Neural-network predictions (not calculations)

| Formula | Theory | Remark | Work of separation [J m-2] |
|---|---|---|---|
| Sc(0001) deposited on CoSi2(111) | ML-r²SCAN+rVV10 | this method failed a lab check | 4.20 |
| Ag(111) deposited on W-terminated W2B(001) | ML-r²SCAN+rVV10 | this method failed a lab check | 3.18 |
| Ir(111) deposited on C-terminated MoC(0001) | ML-r²SCAN+rVV10 | this method failed a lab check | 5.78 |
| Ir(001) deposited on Ga-terminated Ti2GaC(0001) | ML-r²SCAN+rVV10 | this method failed a lab check | 5.07 |
| Ca(001) deposited on C-terminated WC(0001) | ML-r²SCAN+rVV10 | this method failed a lab check | 3.63 |
| Ta(110) on Li3PO4(110) (lithiophosphate structure) | ML-r²SCAN+rVV10 | this method failed a lab check | 0.74 |
| Nb(110) deposited on diamond-type C(001) | ML-r²SCAN+rVV10 | this method failed a lab check | 4.38 |
| CoAl(110) on ReO3(110) (rhenium trioxide structure) | ML-r²SCAN+rVV10 | this method failed a lab check | 1.57 |
| Sn(100) deposited on Ni2Si(101) | ML-r²SCAN+rVV10 | this method failed a lab check | 2.17 |
| CuAu(101) deposited on HfC(110) | ML-r²SCAN+rVV10 | this method failed a lab check | 3.28 |
| Zr(0001) on KMgF3(110) (cubic perovskite structure) | ML-r²SCAN+rVV10 | this method failed a lab check | 1.00 |
| TiN(001) on BiOCl(001) (matlockite structure) | ML-r²SCAN+rVV10 | this method failed a lab check | 0.47 |